Machine-learning estimates, not calculations

hexagonal Ru(0001) covered by α-Ga(001) by estimated r2SCAN+rVV10 → work of separation 3.55 J/m²
tetragonal RuIn3(101) covered by β-Co(110) by estimated r2SCAN+rVV10 (remark: this method failed a lab check: work of separation) → work of separation 2.7 J/m²
Ga(010) coating on V-terminated V2AlC(0001) by estimated r2SCAN+rVV10 (remark: this method has passed no lab check, and failed one on pairs that react) → work of separation 3.62 J/m²
SiO2(001) (P41212) covered by NaCl-type InTe(100) by estimated r2SCAN+rVV10 (remark: this method failed a lab check: work of separation) → work of separation 0.95 J/m²
Pu2C3-type Y2C3(100) covered by cubic YMg(100) by estimated r2SCAN+rVV10 → work of separation 2.48 J/m²
MgCu2-type ScNi2(111) covered by orthorhombic LaRh(010) by estimated r2SCAN+rVV10 → work of separation 2.7 J/m²
face-centered cubic Au(100) covered by hexagonal YGa2(11-20) by estimated r2SCAN+rVV10 → work of separation 2.6 J/m²
K2NiF4-type Ba2ZrS4(001) covered by defect chalcopyrite ZnAl2Se4(100) by estimated r2SCAN+rVV10 → work of separation 0.23 J/m²